{"formula": "amorphous Si-Ta-O (cation ratio Si:Ta = 87:13)", "xc": "ML-r2SCAN with HSE06's shift", "remark": "a learned potential made the glass; this method failed a lab check", "estimated Tauc band gap [eV]": 5.8}
{"formula": "amorphous tantalum yttrium hafnium oxide (Ta₀.₆₄Y₀.₁₈Hf₀.₁₈O₂.₂₃)", "xc": "ML-r2SCAN with HSE06's shift", "remark": "a learned potential made the glass; this method failed a lab check", "estimated Tauc band gap [eV]": 4.8}
{"formula": "amorphous Ta63Al37 oxide", "xc": "ML-r2SCAN with HSE06's shift", "remark": "a learned potential made the glass; this method failed a lab check", "estimated Tauc band gap [eV]": 4.8}
{"formula": "amorphous Te66Sr34 oxide", "xc": "ML-r2SCAN with HSE06's shift", "remark": "a learned potential made the glass; this method failed a lab check", "estimated Tauc band gap [eV]": 3.8}
{"formula": "amorphous Zr76La18Si6 oxide", "xc": "ML-r2SCAN with HSE06's shift", "remark": "a learned potential made the glass; this method failed a lab check", "estimated Tauc band gap [eV]": 5.2}
{"formula": "amorphous tellurium lanthanum tungsten bismuth oxide (Te₀.₆₁La₀.₁₉W₀.₁₄Bi₀.₀₆O₂.₀₁₅)", "xc": "ML-r2SCAN with HSE06's shift", "remark": "a learned potential made the glass; this method failed a lab check", "estimated Tauc band gap [eV]": 3.7}
{"formula": "amorphous hafnium zirconium lanthanum oxide (Hf₀.₇₂Zr₀.₂₁La₀.₀₇O₁.₉₆₅)", "xc": "ML-r2SCAN with HSE06's shift", "remark": "a learned potential made the glass; this method failed a lab check", "estimated Tauc band gap [eV]": 5.3}
{"formula": "amorphous silicon zirconium barium oxide (Si₀.₄₆Zr₀.₂₈Ba₀.₂₆O₁.₇₄)", "xc": "ML-r2SCAN with HSE06's shift", "remark": "a learned potential made the glass; this method failed a lab check", "estimated Tauc band gap [eV]": 5.7}